{"formula": "CuZn(110) on a lanthanum indate (010) substrate", "xc": "ML-r2SCAN+rVV10", "remark": "this method failed a lab check", "interface separation energy [J/m2]": 2.0}
{"formula": "MgNb2Cd3As6O24", "sg": "C2/m", "xc": "ML-r2SCAN+U", "static dielectric constant ε_0": 14}